Rough figures, taken from calculations and perturbed at random

1. monoclinic HfO2, nearest-neighbour configuration of the O interstitial and Si substituting for Hf: approximate HSE06 +2/+1 level relative to the VBM 0.41 eV
2. diamond cubic Si [Fd-3m], N_Si substitution: approximate HSE06 +1/0 thermodynamic level below the CBM 0.31 eV